Surrogate-model predictions for materials that may not exist (not simulated directly).

InAlWO6 (P-31c), T/K = 300 / ML-r²SCAN / phonon frequency at which cumulative κ_lat reaches 90% of the total 175 cm-1